ML-r2SCAN+U gives Fe7Ge5O18 (space group P1) a bulk modulus of 154 GPa.
ML-r2SCAN+rVV10 predicts that Y4GeS3 (space group R-3m) has a bulk modulus of 89 GPa.
ML-PBEsol gives Cu3SiS4 (space group Pmn21) a bulk modulus of 90 GPa.
ML-r2SCAN gives AlPtBa (space group P-6m2) a bulk modulus of 55 GPa.